Machine-learning estimates, not calculations

At the estimated HSE06 hybrid DFT level, the vacancy–hafnium complex (V(N)–Hf(Ga)) in wurtzite GaN [#186] shows a binding energy (EF at the VBM, isolated defects minus complex) of -1.43 eV.
At the estimated HSE06 hybrid DFT level, Cd on Hf's site next to Si on Hf's site in monoclinic HfO2 [P21/c] shows a binding energy (Cd(Hf)²⁻ + Si(Hf)⁰ ⇌ (Cd(Hf)–Si(Hf))²⁻, isolated defects minus complex) of 0.64 eV.